{"compound": "Sc2Pt2AlGa3", "space_group": "Cm", "method": "ML-r2SCAN", "density of states at the Fermi level [per eV per atom]": 0.356}
{"compound": "LaSiGeRu₂Rh", "space_group": "P4/mmm", "method": "ML-r2SCAN", "bare conduction-electron plasma energy Ep [eV]": 3.93}